# Estimates from a network trained on simulations (not simulated directly)

ML-r²SCAN predicts that Ba₆Ta₁₆Ag₈Bi₂Au (Amm2, No. 38) has an interband ε2 (2 eV) of 17.3.
ML-r²SCAN gives Co₉Ir₂Cr (P4/mmm, No. 123) an interband ε2 (2 eV) of 29.8.
ML-r²SCAN gives Ni₈ZnSn₂ (C2/m, No. 12) an interband ε2 (2 eV) of 14.4.
ML-r²SCAN gives LaCu2GeN (Cmcm) an interband ε2 (2 eV) of 9.0.
ML-r²SCAN gives MoPd6Cu (C2) an interband ε2 (2 eV) of 37.9.
ML-r²SCAN predicts that Y₅MgCo₆ (Immm, No. 71) has an interband ε2 (2 eV) of 20.0.
ML-r²SCAN gives KMnCo2 (Cmmm) an interband ε2 (2 eV) of 12.7.
ML-r²SCAN predicts that Zn3Ag2In8 (Cmmm) has an interband ε2 (2 eV) of 18.5.
ML-r²SCAN predicts that ScW2C3 (P63/mmc) has an interband ε2 (2 eV) of 13.3.
ML-r²SCAN predicts that MgAg₂In₃ (P4̄m2, No. 115) has an interband ε2 (2 eV) of 17.4.
ML-r²SCAN gives RhPtBi₂ (P3̄m1, No. 164) an interband ε2 (2 eV) of 16.1.
ML-r²SCAN gives TiRuFeCr (P3m1, No. 156) an interband ε2 (2 eV) of 34.1.
ML-r²SCAN gives V₅La₂Bi (I4/mcm, No. 140) an interband ε2 (2 eV) of 23.3.
ML-r²SCAN gives Ta₂MoRh (Fm3̄m, No. 225) an interband ε2 (2 eV) of 35.0.
ML-r²SCAN predicts that PdCu (Cmmm) has an interband ε2 (2 eV) of 16.6.
ML-r²SCAN predicts that Tb4AuGe (P4/mcc) has an interband ε2 (2 eV) of 14.6.
ML-r²SCAN gives CaAg3In (Cmcm) an interband ε2 (2 eV) of 9.6.
ML-r²SCAN predicts that Sr₂Li₃Mg₃Ga₈Ir₃ (Cmmm, No. 65) has an interband ε2 (2 eV) of 14.0.
ML-r²SCAN gives MgAl₃FeNi₄Pt₄ (P4mm, No. 99) an interband ε2 (2 eV) of 20.0.
ML-r²SCAN gives Ca₂LaCu₁₂Bi₃ (Amm2, No. 38) an interband ε2 (2 eV) of 19.6.
ML-r²SCAN predicts that La₃Sc₆Ga₁₂Fe₈Cu₄ (P3m1, No. 156) has an interband ε2 (2 eV) of 20.0.
ML-r²SCAN predicts that Zr₃Zn₄Si₄ (Immm, No. 71) has an interband ε2 (2 eV) of 20.8.
ML-r²SCAN gives Al₂Rh₃Ga₂ (C2/m, No. 12) an interband ε2 (2 eV) of 14.2.
ML-r2SCAN+U gives Ge₂FeZrSe₆ (P4/mmm, No. 123) an interband ε2 (2 eV) of 9.3.